Estimated by a model fitted to DFT

Crystal, Space group, System, Theory, Remark, Result
theta-alumina, -, Be replacing Al adjacent to Na replacing Al, ML-HSE, shallow levels aren't counted, ε(2+/1+) − Ev 0.05 eV
diamond cubic silicon, Fd-3m, Cr at an interstitial site adjacent to H at an interstitial site, ML-estimated HSE, shallow levels aren't counted, ε(1+/0) − Ev 0.24 eV
4H-SiC, P63mc, "vanadium (V, which isn't a vacancy) on Si's site next to interstitial Cu", ML-predicted HSE, shallow levels aren't counted, ε(2+/1+) − Ev 0.59 eV
bixbyite In2O3, Ia-3, Ca on In's site next to interstitial F, ML-predicted HSE, shallow levels aren't counted, ε(0/1−) − Ev 0.9 eV
h-boron nitride, P63/mmc, Cd replacing B adjacent to Sc replacing B, ML-HSE, shallow levels aren't counted, ε(1+/0) − Ev 0.9 eV
alpha-gallium nitride, -, Ga interstitial adjacent to K at an interstitial site, ML-HSE, shallow levels aren't counted, ε(4+/2+) − Ev 1.55 eV
molybdenite (molybdenum disulfide), P63/mmc, Be replacing Mo adjacent to Se replacing S, ML-predicted HSE, shallow levels aren't counted, ε(0/1−) − Ev 0.34 eV
polar orthorhombic hafnium oxide, Pca21, As replacing O adjacent to Mn replacing Hf, ML-estimated HSE, shallow levels aren't counted, ε(0/1−) − Ev 2.95 eV
zinc-blende ZnSe, F-43m, Ti on Zn's site next to a vacancy of Zn, estimated HSE, shallow levels aren't counted, ε(2+/1+) − Ev 0.01 eV
InGaZnO4 (IGZO), P2/m, "Hf replacing In adjacent to S replacing O, atomically ordered alloy", ML-predicted HSE, shallow levels aren't counted, ε(5+/3+) − Ev 0.3 eV
wurtzite aluminum nitride, P63mc, Be replacing Al adjacent to Ta replacing Al, ML-predicted HSE, shallow levels aren't counted, ε(0/1−) − Ev 4.91 eV
β-Ga2O3, C2/m, Mn on Ga's site next to Zn on Ga's site, ML-HSE, shallow levels aren't counted, ε(1−/2−) − Ev 3.28 eV
argutite (germanium dioxide), -, Ag replacing Ge adjacent to F replacing O, surrogate HSE, shallow levels aren't counted, ε(1−/2−) − Ev 1.69 eV
B4 zinc oxide, -, Ag replacing Zn adjacent to Mo replacing Zn, estimated HSE, shallow levels aren't counted, ε(2+/1+) − Ev 1.13 eV
cubic yttrium oxide, -, Ca replacing Y adjacent to Mg replacing Y, ML-HSE, shallow levels aren't counted, ε(0/1−) − Ev 1.31 eV
HfSiO4, I41/amd, I on O's site next to La on Hf's site, surrogate HSE, shallow levels aren't counted, ε(2+/1+) − Ev 0.93 eV
zinc-blende indium phosphide, -, As replacing P adjacent to a P-on-In antisite, ML-predicted HSE, shallow levels aren't counted, ε(2+/1+) − Ev 0.81 eV
cubic BAs, F-43m, Nb on B's site next to Si on B's site, ML-predicted HSE, shallow levels aren't counted, ε(3+/2+) − Ev 0.07 eV
ZrSiO4 (zirconium silicate), I41/amd, Fe replacing Si adjacent to Ta replacing Zr, surrogate HSE, shallow levels aren't counted, ε(0/1−) − Ev 4.38 eV
zinc-blende GaAs, F-43m, "Sn on Ga's site next to interstitial vanadium (V, which isn't a vacancy)", surrogate HSE, shallow levels aren't counted, ε(1+/0) − Ev 1.2 eV
rhombohedral lanthanum aluminate, -, Mn replacing La adjacent to Ti replacing La, estimated HSE, shallow levels aren't counted, ε(2+/1+) − Ev 1.03 eV
Cu2O, Pn-3m, Sb on Cu's site next to interstitial Cu, ML-predicted HSE, shallow levels aren't counted, ε(1+/0) − Ev 1.62 eV
alpha-tin monoxide, P4/nmm, Sc replacing Sn adjacent to Cr at an interstitial site, surrogate HSE, shallow levels aren't counted, ε(2+/1+) − Ev 0.42 eV
alpha-quartz SiO2, P3221, Br on O's site next to Na on Si's site, ML-predicted HSE, shallow levels aren't counted, ε(1+/0) − Ev 1.22 eV